Properties predicted by machine learning for possibly hypothetical materials (not simulated directly).

When tetragonal TeO2(101)/cubic CeO2(110) is calculated with ML-r2SCAN+rVV10 (remark: this method failed a lab check), the work of interfacial separation is 1.0 J/m2.
We ran ML-r2SCAN+rVV10 on C2/c Nb2O5(100) on Pmn21 Te2SO7(010), fit 2 (remark: this method failed a lab check) and found that its work of interfacial separation is 0.3 J/m2.
We ran ML-r2SCAN+rVV10 on cubic TmMg(100)/t-HfO2(100), coincidence cell 4 (remark: this method failed a lab check) and found that its work of interfacial separation is 2.1 J/m2.
We ran ML-r2SCAN+rVV10 on pyrite CuS2(100)/fcc Cu(110), coincidence cell 3 (remark: this method failed a lab check) and found that its work of interfacial separation is 1.8 J/m2.
We ran ML-r2SCAN+rVV10 on anti-K2NiF4-type Ca4P2O(110)/low-BaSi2O5(100), coincidence cell 2 (remark: this method failed a lab check) and found that its work of interfacial separation is 1.0 J/m2.
When face-centered cubic Pt(111)/orthorhombic BaBr2(001) is calculated with ML-r2SCAN+rVV10 (remark: this method failed a lab check), the work of interfacial separation is 0.8 J/m2.
We ran ML-r2SCAN+rVV10 on K2NiF4-type Ba2ZrS4(001)/orthorhombic Sr2Nb2O7(010) (remark: this method failed a lab check) and found that its work of interfacial separation is 0.6 J/m2.
When P-62m Pt2Ge(10-10) on R-3m RbDyS2(10-14) is calculated with ML-r2SCAN+rVV10 (remark: this method failed a lab check), the work of interfacial separation is 1.2 J/m2.
When CsCl-type HoMg(111)/WC-type ZrTe(10-10) is calculated with ML-r2SCAN+rVV10 (remark: this method failed a lab check), the work of interfacial separation is 1.7 J/m2.
When cubic PbTiO3(100)/hexagonal YSF(10-10) is calculated with ML-r2SCAN+rVV10 (remark: this method failed a lab check), the work of interfacial separation is 0.8 J/m2.
We ran ML-r2SCAN+rVV10 on hexagonal Ru(0001)/face-centered cubic Rh(110) (remark: this method failed a lab check) and found that its work of interfacial separation is 5.1 J/m2.
When tetragonal MnIr(110)/cubic InAs(110) is calculated with ML-r2SCAN+rVV10 (remark: this method failed a lab check), the work of interfacial separation is 2.4 J/m2.
When Fm-3m Al(100) on F-43m GaAs(110) is calculated with ML-r2SCAN+rVV10 (remark: this method failed a lab check), the work of interfacial separation is 1.0 J/m2.
We ran ML-r2SCAN+rVV10 on P63/mmc Ti(0001) on Cmce BaSiN2(010) (remark: this method failed a lab check) and found that its work of interfacial separation is 0.8 J/m2.
When P4/mmm CoPt(100) on P63/mmc MoTe2(0001) is calculated with ML-r2SCAN+rVV10 (remark: this method failed a lab check), the work of interfacial separation is 1.4 J/m2.
We ran ML-r2SCAN+rVV10 on tetragonal NiF2(101)/monoclinic LuNbO4(010) (remark: this method failed a lab check) and found that its work of interfacial separation is 1.3 J/m2.
When Pnma Co2Si(101) on Pn-3m Ag2O(110) is calculated with ML-r2SCAN+rVV10 (remark: this method failed a lab check), the work of interfacial separation is 3.1 J/m2.
When trigonal CaZn2As2(0001)/β-TeO3(01-12) is calculated with ML-r2SCAN+rVV10 (remark: this method failed a lab check), the work of interfacial separation is 2.0 J/m2.
When rhombohedral IrF3(01-12)/zircon-type ZrSiO4(110) is calculated with ML-r2SCAN+rVV10 (remark: this method failed a lab check), the work of interfacial separation is 1.8 J/m2.
We ran ML-r2SCAN+rVV10 on tetragonal ZnCN2(110)/hexagonal ZnO(10-10) (remark: this method failed a lab check) and found that its work of interfacial separation is 0.9 J/m2.
When tetragonal HfH2(101)/tetragonal NbPd3(001) is calculated with ML-r2SCAN+rVV10 (remark: this method failed a lab check), the work of interfacial separation is 3.5 J/m2.
When tetragonal FePt(001)/orthorhombic Sr2Si(100) is calculated with ML-r2SCAN+rVV10 (remark: this method failed a lab check), the work of interfacial separation is 2.1 J/m2.
When R-3m CsICl2(0001) on Pbam PbZrO3(100) is calculated with ML-r2SCAN+rVV10 (remark: this method failed a lab check), the work of interfacial separation is 0.4 J/m2.
When orthorhombic V6Si5(011)/tetragonal Na3PaF8(001) is calculated with ML-r2SCAN+rVV10 (remark: this method failed a lab check), the work of interfacial separation is 0.7 J/m2.
When Pm-3n Nb3Au(100) on Fm-3m TaC(100) is calculated with ML-r2SCAN+rVV10 (remark: this method failed a lab check), the work of interfacial separation is 3.3 J/m2.
We ran ML-r2SCAN+rVV10 on Fd-3m C(110) on Fm-3m CaF2(111) (remark: this method failed a lab check) and found that its work of interfacial separation is 0.4 J/m2.
When face-centered cubic Au(111)/orthorhombic CsS(010) is calculated with ML-r2SCAN+rVV10 (remark: this method failed a lab check), the work of interfacial separation is 0.7 J/m2.
We ran ML-r2SCAN+rVV10 on rhombohedral RbSmSe2(10-11)/orthorhombic CaSO4(010) (remark: this method failed a lab check) and found that its work of interfacial separation is 0.3 J/m2.
We ran ML-r2SCAN+rVV10 on orthorhombic RuSb2(101)/orthorhombic Ag2O3(110) (remark: this method failed a lab check) and found that its work of interfacial separation is 4.5 J/m2.
When cubic Mo3Si(110)/CsCl-type TbMg(100) is calculated with ML-r2SCAN+rVV10 (remark: this method failed a lab check), the work of interfacial separation is 3.5 J/m2.
We ran ML-r2SCAN+rVV10 on trigonal BaZnO2(0001)/cubic LaB6(111) (remark: this method failed a lab check) and found that its work of interfacial separation is 1.9 J/m2.
When rhombohedral MgTiO3(0001)/rhombohedral GaTe(0001), coincidence cell 2 is calculated with ML-r2SCAN+rVV10 (remark: this method failed a lab check), the work of interfacial separation is 0.3 J/m2.